Surrogate-model predictions for materials that may not exist (not first-principles results):

When amorphous Sb50Mg45Ti5 oxynitride with 31% N is calculated with ML-r2SCAN (remark: a learned potential made the glass), the ΔE_form is -1.7 eV/atom.

We ran ML-r2SCAN+rVV10 on a-Hf0.57La0.2Zr0.16Y0.07O1.86 (remark: a learned potential made the glass) and found that its per-atom formation energy is -3.8 eV/atom.

When TaNiRhZn intermetallic (I-4m2) is calculated with ML-r2SCAN, the ωp is 2.1 eV.

When the (100) Na2AlP2Pt6 surface (C2/c) is calculated with ML-PBEsol, the E_vac − EF is 3.8 eV.

We ran ML-r2SCAN with HSE06's shift on amorphous Ge64Cu27Ca9 oxynitride with 36% N (remark: a learned potential made the glass; this method failed a lab check) and found that its estimated Tauc bandgap Eg is 3.2 eV.

When MnCoSeS (Pmc21) is calculated with ML-r2SCAN, the ΔHf is -0.6 eV/atom.

We ran ML-r2SCAN on the interchange of one Fe atom and one Cr atom in Cr5Fe intermetallic (Cmmm) (charge: 0) and found that its defect formation energy E_form of a closely spaced antisite pair is -0.1 eV.

When Al with Mn in solid solution (800 K) is calculated with ML-r2SCAN, the grain-boundary segregation free energy ΔG_seg is -0.1 eV.

We ran ML-r2SCAN on TiCu in contact with H-terminated diamond(111) and found that its interfacial energy is 0.7 J m-2.

When Ru(0001) deposited on α-cristobalite-structured SiO2(001) is calculated with ML-r2SCAN+rVV10 with HSE06 band edges, the ΦBn is 3.6 eV.

When CoTl/a-Al2O3, with 2 O/nm² at the interface is calculated with ML-r2SCAN (remark: a learned potential made the glass), the unrelaxed W_sep is 1.0 J m-2.

When the interchange of one S atom and one H atom in C8H8N2S2 (P21/c) (charge: 0) is calculated with ML-r2SCAN, the defect formation energy E_form of a closely spaced antisite pair is 1.3 eV.